Surrogate-model predictions (not first-principles results).

Ba4O10Ti3 (Fmm2, No. 42), substitutional Ga impurity at the Ti site by ML-hybrid DFT (HSE06) (remark: further charges may be stable) → (0/−) thermodynamic transition level above the valence band edge 0.6 eV
aluminium orthovanadate (AlVO4) (Cmcm, No. 63), interstitial vanadium by ML-r2SCAN with HSE06 band edges (remark: further charges may be stable) → (0/−) thermodynamic transition level above the valence band edge 4.1 eV
F2O4Rb5Sb (Amm2, No. 38), O vacancy by ML-r2SCAN with HSE06 band edges (remark: further charges may be stable) → (0/−) thermodynamic transition level above the valence band edge 4.5 eV
CuO2Rh (R-3m, No. 166), substitutional Te impurity at the O site by ML-hybrid DFT (HSE06) (remark: further charges may be stable) → (0/−) thermodynamic transition level above the valence band edge 2.1 eV
Cd2SnSiP4 (I-4), Sb on Sn's site by ML-r2SCAN with HSE06 band edges (remark: further charges may be stable) → (0/−) thermodynamic transition level above the valence band edge 1.8 eV
aluminum(III) oxide (Al2O3) (R-3c, No. 167), substitutional Ni impurity at the Al site by ML-PBE0 (remark: further charges may be stable) → (0/−) thermodynamic transition level above the valence band edge 2.3 eV
zinc monoselenide (ZnSe) (F-43m, No. 216), substitutional As impurity at the Se site by ML-hybrid DFT (HSE06) (remark: further charges may be stable) → (0/−) thermodynamic transition level above the valence band edge 0.7 eV
K3PtIn3O8 (R-3m), F on O's site by ML-hybrid DFT (HSE06) (remark: further charges may be stable) → (0/−) thermodynamic transition level above the valence band edge 2.8 eV